ordered Sr0.5Ca0.5Ta2FeCu (P-1) by ML-r2SCAN+rVV10 => energy of the lowest plasmon mode 14.6 eV
CoPt2Zr3 (P4/mmm) by ML-r2SCAN => energy of the lowest plasmon mode 13.2 eV
In3PdSi3 (C2/m) by ML-r2SCAN => energy of the lowest plasmon mode 14.2 eV
Ba3C4Cu (C2/m) by ML-r2SCAN => energy of the lowest plasmon mode 6.8 eV
GaNi3PdPt6Sc10 (I4mm) by ML-r2SCAN => energy of the lowest plasmon mode 12.5 eV
CoIn3Mg2 (Cmcm) by ML-r2SCAN => energy of the lowest plasmon mode 12.2 eV
Tm3RuPd2In3 (Pc) by ML-r2SCAN => energy of the lowest plasmon mode 13.0 eV
Fe3Ga4PdSr2 (P-4m2) by ML-r2SCAN => energy of the lowest plasmon mode 12.9 eV